Task: estimate the ML-r2SCAN result for tetragonal Ti3SnO8 in P-421m.
Answer: mean electron effective mass 1.23 m_e

Q: What does ML-r2SCAN+rVV10 give for Co2MnSn(111) (Fm-3m)/Ti(0001) (P63/mmc) (remark: this method failed a lab check)?
A: The work of separation is 5.11 J/m².

Task: estimate the ML-r2SCAN result for a (013) slab of orthorhombic Mg14ZnSn in Amm2.
Answer: work function 3.77 eV

Q: What does ML-r2SCAN with HSE06 band edges give for the Pt3Pb/Si(111) interface, with interfacial Ge (remark: this method failed a lab check)?
A: The electron barrier is 0.67 eV.

Q: What does ML-r2SCAN with HSE06 band edges give for the La5Si3/β-Ga2O3(100) interface (remark: this method failed a lab check)?
A: The electron barrier is 0.06 eV.

Task: estimate the ML-r2SCAN result for tetragonal TaNbPtRh in P4mm.
Answer: shear modulus 97 GPa

Task: estimate the ML-r2SCAN+rVV10 result for Mg2Pt3Se8 in Pm.
Answer: shear modulus 22.8 GPa

Q: What does ML-r2SCAN give for a (01-11) slab of trigonal BaY2Te3 in P-3m1?
A: The surface energy is 0.44 J/m2.